Estimates only: a machine-learned model predicted what each named method would give, and no value below is a calculation or measurement. Some random noise has been added.

The best-site segregation energy for a single Sn atom replacing Si at the boundary between SiGe(110) and a film of LaGe (remark: an idealized interface), according to surrogate r2SCAN, is -0.48 eV.
The surrogate r2SCAN value of the energy of segregation (dopant at the optimal interface site minus dopant in the semiconductor) for an interstitial Cu atom located at the SiGe(001)/Al boundary (remark: an idealized interface) is about -1.9 eV.
Within surrogate r2SCAN, the interfacial segregation energy (energy at the preferred interface site, taking the semiconductor interior as zero) for the Cl interstitial at the plane of contact between Yb and Si(110) (remark: an idealized interface) comes to about -6.8 eV.
Question: For substitutional Bi at the boundary between Si(001) and a film of Ta2AlC (remark: an idealized interface), what is the interfacial dopant segregation energy in surrogate r2SCAN? Answer: -0.5 eV.
The predicted interfacial segregation energy for one Co atom in an interstitial position located at the Si(001)/Cr boundary (remark: an idealized interface), using surrogate r2SCAN, is -2.1 eV.
Here the segregation energy (final minus initial energy as the dopant leaves the semiconductor interior for the best interface site) for an interstitial Cr atom at the boundary between SiGe(110) and a film of Mo (bcc) (remark: an idealized interface) is given by surrogate r2SCAN as -2.9 eV.
The surrogate r2SCAN number for the interface segregation energy (lowest-energy interface site minus semiconductor bulk site) of the Hf interstitial at the boundary between SiGe(110) and a film of V3Ge (remark: an idealized interface) is -2.9 eV.
For the bulk-to-interface transfer energy (dopant energy at the best interface site minus that in the semiconductor) of substitutional N where PtGe2 meets Ge(001) (remark: an idealized interface), surrogate r2SCAN yields -2.0 eV.
